ML estimates for known or invented materials (not first-principles results):

| formula | symmetry | theory | largest principal plasma frequency [eV] |
|---|---|---|---|
| N2 Si1 Ti3 | P6$_3$/mmc | ML-DFT-r2SCAN | 3.46 |
| Al1 Fe14 V1 | Cmmm | ML-DFT-r2SCAN | 4.38 |
| Cs3 O6 Rb1 | P-6 | ML-DFT-r2SCAN | 0.77 |
| Ir5 Sc2 Si2 W1 | P4/mbm | ML-DFT-r2SCAN | 6.27 |
| Be7 Cu1 Ni2 | P-4m2 | ML-DFT-r2SCAN | 6.48 |
| Al5 Au6 Ru5 Ta4 Zr4 | Pm | ML-DFT-r2SCAN | 2.69 |
| Ba2 Pt1 Sn1 | P4/mmm | ML-DFT-r2SCAN | 4.61 |
| B2 Fe5 Hf2 Nb1 | P4/mbm | ML-DFT-r2SCAN | 2.42 |
| TiTa2Mo | P4/mmm | ML-DFT-r2SCAN | 5.85 |
| V2 W1 Zr2 | P3m1 | ML-DFT-r2SCAN | 3.12 |
| Ni1 Sb1 Si2 | P3m1 | ML-DFT-r2SCAN | 5.81 |
| ZrCoNiSi2 | I-4m2 | ML-DFT-r2SCAN | 4.72 |
| GdYPt | Pnma | ML-DFT-r2SCAN | 2.54 |
| Fe4 Pd1 Sb3 Sr2 | P-4m2 | ML-DFT-r2SCAN | 2.31 |
| Cu2 Ga1 Pd8 | C2/m | ML-DFT-r2SCAN | 4.01 |
| DyNi4Cd | P-1 | ML-DFT-r2SCAN | 3.51 |
| Cr2 Se9 Sn1 Tb4 U1 | C2/m | ML-r2SCAN+rVV10 | 1.67 |
| La1 Mg1 | P4/mmm | ML-DFT-r2SCAN | 3.63 |
| Br3 C1 F2 La6 | C2/m | ML-DFT-r2SCAN | 2.76 |
| Ba1 Ga2 Pd5 | Immm | ML-DFT-r2SCAN | 4.68 |
| Cu3 O2 Se1 | Imm2 | ML-DFT-r2SCAN | 3.51 |
| In2 Mg1 Ni9 | P4/mmm | ML-DFT-r2SCAN | 4.26 |
| Al3 Ca2 In1 Ir2 | R-3m | ML-DFT-r2SCAN | 5.16 |
| Cu1 Ru5 Zr6 | Immm | ML-DFT-r2SCAN | 3.83 |